In0.75Ga0.25As0.8125Sb0.1875/In0.375Al0.5Ga0.125As on InAs(001) by ML-HSE06 + spin-orbit coupling (remark: this method failed a lab check) → barrier height for holes going from the first layer to the second layer 0.23 eV
Al0.25Ga0.75N/In0.125Al0.5625Ga0.3125N on GaN(0001) by ML-HSE06 + spin-orbit coupling (remark: this method failed a lab check) → barrier height for holes going from the first layer to the second layer 0.04 eV
In$_{0.25}$Ga$_{0.75}$N/Al$_{0.8125}$Ga$_{0.1875}$N heterojunction, coherently strained to (0001)-oriented InN by ML-HSE06 + spin-orbit coupling (remark: this method failed a lab check) → barrier height for holes going from the first layer to the second layer 0.40 eV
Zn$_{0.75}$Mg$_{0.25}$S$_{0.5}$Se$_{0.5}$/Al$_{0.8125}$Ga$_{0.1875}$As heterojunction, coherently strained to (001)-oriented Si$_{0.9375}$Ge$_{0.0625}$ by ML-HSE06 + spin-orbit coupling (remark: this method failed a lab check) → barrier height for holes going from the first layer to the second layer -1.11 eV
Si/Si$_{0.875}$Ge$_{0.0625}$Sn$_{0.0625}$ heterojunction, coherently strained to (001)-oriented Ge by ML-HSE06 + spin-orbit coupling (remark: this method failed a lab check) → barrier height for holes going from the first layer to the second layer -0.09 eV
In$_{0.8125}$Al$_{0.0625}$Ga$_{0.125}$As/In$_{0.25}$Ga$_{0.75}$Sb heterojunction, coherently strained to (110)-oriented In$_{0.75}$Al$_{0.25}$As by ML-HSE06 + spin-orbit coupling (remark: this method failed a lab check) → barrier height for holes going from the first layer to the second layer -0.89 eV
Al$_{0.1875}$Ga$_{0.8125}$As$_{0.875}$P$_{0.125}$/In$_{0.25}$Al$_{0.5625}$Ga$_{0.1875}$As heterojunction, coherently strained to (110)-oriented GaAs by ML-HSE06 + spin-orbit coupling (remark: this method failed a lab check) → barrier height for holes going from the first layer to the second layer 0.03 eV
Al$_{0.875}$Ga$_{0.125}$Sb/In$_{0.25}$Al$_{0.75}$As$_{0.1875}$Sb$_{0.8125}$ heterojunction, coherently strained to (110)-oriented Al$_{0.75}$Ga$_{0.25}$Sb by ML-HSE06 + spin-orbit coupling (remark: this method failed a lab check) → barrier height for holes going from the first layer to the second layer 0.01 eV
In$_{0.375}$Al$_{0.625}$As$_{0.5625}$P$_{0.4375}$/In$_{0.5}$Al$_{0.5}$P heterojunction, coherently strained to (001)-oriented GaAs by ML-HSE06 + spin-orbit coupling (remark: this method failed a lab check) → barrier height for holes going from the first layer to the second layer 0.32 eV
InP/Al$_{0.5625}$Ga$_{0.4375}$As$_{0.125}$Sb$_{0.875}$ heterojunction, coherently strained to (001)-oriented GaSb by ML-HSE06 + spin-orbit coupling (remark: this method failed a lab check) → barrier height for holes going from the first layer to the second layer -0.55 eV
Ge/Si$_{0.03125}$Ge$_{0.96875}$ heterojunction, coherently strained to (110)-oriented GaSb by ML-HSE06 + spin-orbit coupling (remark: this method failed a lab check) → barrier height for holes going from the first layer to the second layer 0.02 eV
Al0.875Ga0.125As0.875P0.125/In0.5Al0.5P on AlAs0.75P0.25(001) by ML-HSE06 + spin-orbit coupling (remark: this method failed a lab check) → barrier height for holes going from the first layer to the second layer 0.23 eV